Estimated by a model fitted to DFT

SnO2 (P42/mnm), C migration by the interstitial mechanism, rutile, charge +2 by ML-DFT (r2SCAN) → migration barrier 1.25 eV
rutile germanium oxide, Ga interstitial migration, q=+1 by ML-predicted hybrid DFT (HSE06) → migration barrier 0.58 eV
beta-silicon carbide, S-O pair (S_C–O_Si) by surrogate hybrid DFT (HSE06) (remark: shallow levels aren't counted) → transition level above valence band (+2/+1) 1.81 eV
2H-MoS2 (P63/mmc), N on S's site next to Zn on Mo's site by surrogate hybrid DFT (HSE06) → binding energy (positive if they attract) (N_S(0) + Zn_Mo(-1) → N_S–Zn_Mo(-1)) 0.41 eV
beta-silicon nitride, Nb-Be pair (Nb_Si–Be_Si) by surrogate hybrid DFT (HSE06) → binding energy (positive if they attract) (Be_Si(0) + Nb_Si(+1) → Be_Si–Nb_Si(+1)) 0.56 eV
silicon, P-C pair (P_Si–C_Si) by surrogate hybrid DFT (HSE06) (remark: shallow levels aren't counted) → transition level above valence band (0/-1) 0.89 eV
wurtzite BeO (P63mc), F on O's site next to La on Be's site by ML-estimated hybrid DFT (HSE06) → binding energy (positive if they attract) (F_O(-1) + La_Be(-1) → F_O–La_Be(-2)) 4.28 eV
tetragonal stannous oxide, Pt interstitial migration, q=+2 by ML-hybrid DFT (HSE06) → migration barrier 1.19 eV
magnesia, S-Cd pair (S_O–Cd_Mg) by ML-predicted hybrid DFT (HSE06) → binding energy (positive if they attract) (Cd_Mg(+1) + S_O(0) → Cd_Mg–S_O(+1)) 0.54 eV
zinc(II) oxide, Ni-Ga pair (Niᵢ–Ga_Zn) by ML-hybrid DFT (HSE06) → binding energy (positive if they attract) (Ga_Zn(+1) + Ni_i(+1) → Ga_Zn–Ni_i(+2)) -0.62 eV
HZO (No. 7), Sr-Be pair (Sr_Zr–Be_Zr), an ordered alloy by estimated hybrid DFT (HSE06) (remark: shallow levels aren't counted) → transition level above valence band (-1/-2) 1.43 eV
aluminum arsenide, B-Ag pair (B_Al–Ag_Al) by ML-predicted hybrid DFT (HSE06) → binding energy (positive if they attract) (between neutral defects) 0.25 eV
diamond-cubic Ge (Fd-3m), Mg on Ge's site next to P on Ge's site by surrogate hybrid DFT (HSE06) → binding energy (positive if they attract) (Mg_Ge(-2) + P_Ge(+1) → Mg_Ge–P_Ge(-1)) 1.09 eV
aluminum nitride, Fe interstitial migration, q=+1 by surrogate DFT (r2SCAN) → migration barrier 1.21 eV
alpha-aluminium oxide (No. 167), F-Zr pair (Fᵢ–Zr_Al) by ML-predicted hybrid DFT (HSE06) (remark: shallow levels aren't counted) → transition level above valence band (+2/+1) 0.24 eV
low quartz (silicon dioxide), F-vacancy pair (Fᵢ–Va_O) by ML-predicted hybrid DFT (HSE06) (remark: shallow levels aren't counted) → transition level below conduction band (+1/-1) 3.17 eV
wurtzite GaN (P63mc), Fe on Ga's site next to Nb on Ga's site by ML-estimated hybrid DFT (HSE06) → binding energy (positive if they attract) (Fe_Ga(0) + Nb_Ga(0) → Fe_Ga–Nb_Ga(0)) 0.69 eV
rhombohedral lanthanum aluminum oxide, Zn-P pair (Zn_La–P_Al) by surrogate hybrid DFT (HSE06) → binding energy (positive if they attract) (P_Al(0) + Zn_La(-3) → P_Al–Zn_La(-3)) 0.64 eV
ZnS (F-43m), Zr migration by the interstitial mechanism, zinc-blende, charge +1 by ML-estimated DFT (r2SCAN) → migration barrier 1.26 eV
IGZO (No. 10), H-Sc pair (Hᵢ–Sc_In), an ordered alloy by surrogate hybrid DFT (HSE06) → binding energy (positive if they attract) (Fermi level at the valence band's top) 0.16 eV
fluorite calcium fluoride, Nb-N pair (Nb_Ca–N_F) by ML-hybrid DFT (HSE06) → binding energy (positive if they attract) (N_F(-1) + Nb_Ca(+1) → N_F–Nb_Ca(0)) 2.8 eV
baddeleyite (zirconium oxide), Y-Si pair (Y_Zr–Si_O) by ML-hybrid DFT (HSE06) (remark: shallow levels aren't counted) → transition level below conduction band (0/-1) 2.01 eV
zinc-blende GaAs (F-43m), Si on Ga's site next to interstitial Na by ML-estimated hybrid DFT (HSE06) → binding energy (positive if they attract) (Si_Ga(+1) + Na_i(+1) + 2 e⁻ → Si_Ga–Na_i(0)) -0.09 eV
tungstenite (tungsten disulphide) (No. 194), Ta-La pair (Ta_W–La_W) by ML-predicted hybrid DFT (HSE06) (remark: shallow levels aren't counted) → transition level above valence band (-2/-3) 1.43 eV
hexagonal lanthanum(III) oxide (No. 164), Na-vacancy pair (Naᵢ–Va_O) by surrogate hybrid DFT (HSE06) (remark: shallow levels aren't counted) → transition level above valence band (-2/-3) 5.3 eV
c-boron arsenide, Nb-Be pair (Nb_B–Be_B) by ML-hybrid DFT (HSE06) (remark: shallow levels aren't counted) → transition level above valence band (0/-1) 1.53 eV
baddeleyite-type hafnium dioxide, Na-C pair (Na_Hf–C_O) by ML-predicted hybrid DFT (HSE06) (remark: shallow levels aren't counted) → transition level above valence band (+5/+3) 1.18 eV
β-Ga2O3 (C2/m), Be on Ga's site next to Nb on Ga's site by ML-predicted hybrid DFT (HSE06) → binding energy (positive if they attract) (Fermi level at the conduction band's bottom) 0.15 eV
hafnium orthosilicate (No. 141), Ni-Al pair (Ni_Si–Al_Si) by ML-hybrid DFT (HSE06) (remark: shallow levels aren't counted) → transition level above valence band (-2/-3) 3.4 eV
disilicon dinitride oxide (No. 36), Sn-C pair (Sn_Si–C_N) by surrogate hybrid DFT (HSE06) (remark: shallow levels aren't counted) → transition level above valence band (0/-1) 2.51 eV
zinc-blende SiGe (F-43m), B on Si's site next to interstitial Co, an ordered alloy by ML-predicted hybrid DFT (HSE06) → binding energy (positive if they attract) (B_Si(-1) + Co_i(+1) → B_Si–Co_i(0)) 0.5 eV
zinc(II) selenide, vacancy-assisted diffusion of substitutional I on Se sites, q=+3 by ML-estimated hybrid DFT (HSE06) → migration barrier 1.67 eV